A fitted model's guesses for possibly hypothetical materials (not calculations):

Ag8Hg2InPS10 [Pmn21] | ML-r2SCAN (remark: without LO-TO splitting) | top optical phonon 473 cm⁻¹
Cs2F12NaRh3 [R-3m] | ML-r2SCAN (remark: without LO-TO splitting) | top optical phonon 582 cm⁻¹
Nb3O8Sr2 [C2/m] | ML-PBEsol+U (remark: without LO-TO splitting) | top optical phonon 677 cm⁻¹
KLiZnGeAs4 [I-4] | ML-r2SCAN+rVV10 (remark: without LO-TO splitting) | top optical phonon 322 cm⁻¹
Cd3Mg12S16Zn [Pmn21] | ML-r2SCANh (remark: without LO-TO splitting) | top optical phonon 381 cm⁻¹
aluminum antimonide | ML-r2SCAN (remark: without LO-TO splitting) | top optical phonon 314 cm⁻¹
BiGa2S4 [P4/nnc] | ML-r2SCAN+rVV10 (remark: without LO-TO splitting) | top optical phonon 402 cm⁻¹
normal spinel cobalt gallate | ML-r2SCAN (remark: without LO-TO splitting) | top optical phonon 694 cm⁻¹
La2Ti3Al2Co4SiO16 [C2/c] | ML-r2SCAN+U (remark: without LO-TO splitting) | top optical phonon 885 cm⁻¹
S8Sn3Sr2 [P3121] | ML-r2SCAN (remark: without LO-TO splitting) | top optical phonon 350 cm⁻¹
BaCo2(SbO4)2 [R-3] | ML-r2SCAN+U (remark: without LO-TO splitting) | top optical phonon 741 cm⁻¹
In2PdRa [Cmcm] | ML-r2SCAN (remark: without LO-TO splitting) | top optical phonon 145 cm⁻¹
HfO23Sc2Sr3Ti6Y2 [C2/c] | ML-r2SCAN (remark: without LO-TO splitting) | top optical phonon 816 cm⁻¹
ORaSZn [P63mc] | ML-r2SCAN+rVV10 (remark: without LO-TO splitting) | top optical phonon 578 cm⁻¹
Cs6PdPbF16 [P-3m1] | ML-r2SCAN (remark: without LO-TO splitting) | top optical phonon 591 cm⁻¹
InK3O8P2 [P21/m] | ML-r2SCAN (remark: without LO-TO splitting) | top optical phonon 1152 cm⁻¹
Ba8O18Pt4Y3 [Pm-3m] | ML-r2SCAN (remark: without LO-TO splitting) | top optical phonon 713 cm⁻¹
Bi2NiPtYb2 [Pmm2] | ML-r2SCAN (remark: without LO-TO splitting) | top optical phonon 172 cm⁻¹
Al3P2Se13Cl3 [P1] | ML-r2SCAN+rVV10 (remark: without LO-TO splitting) | top optical phonon 536 cm⁻¹
BeSe2Zn [I-42d] | ML-r2SCAN+rVV10 (remark: without LO-TO splitting) | top optical phonon 516 cm⁻¹
BO6Sr2W [C2/m] | ML-r2SCAN+U (remark: without LO-TO splitting) | top optical phonon 1124 cm⁻¹
Ca2S8Sc5Se12Sr3 [Imm2] | ML-r2SCAN (remark: without LO-TO splitting) | top optical phonon 385 cm⁻¹
MgWO4·H2O [C2/c] | ML-r2SCAN (remark: without LO-TO splitting) | top optical phonon 3435 cm⁻¹
CaFe2O6Te2 [R-3] | ML-HSE06 (remark: without LO-TO splitting) | top optical phonon 746 cm⁻¹
BePdCl6 [R32] | ML-r2SCAN (remark: without LO-TO splitting) | top optical phonon 605 cm⁻¹
Cr3Ir6Mo2Zn9 [P1] | ML-r2SCAN (remark: without LO-TO splitting) | top optical phonon 293 cm⁻¹
AsCdPSi [I212121] | ML-r2SCAN (remark: without LO-TO splitting) | top optical phonon 454 cm⁻¹
LiHg2GaS4 [I-42m] | ML-r2SCAN (remark: without LO-TO splitting) | top optical phonon 373 cm⁻¹
LiAlH4 [Pna21] | ML-r2SCAN (remark: without LO-TO splitting) | top optical phonon 1893 cm⁻¹
Rb8Ni3O8 [C2/m] | ML-r2SCAN+U (remark: without LO-TO splitting) | top optical phonon 766 cm⁻¹
Ga2NiO6Pd [P21/c] | ML-r2SCAN+U (remark: without LO-TO splitting) | top optical phonon 701 cm⁻¹
CaZnCu2Sn2O8 [P1] | ML-r2SCANh (remark: without LO-TO splitting) | top optical phonon 682 cm⁻¹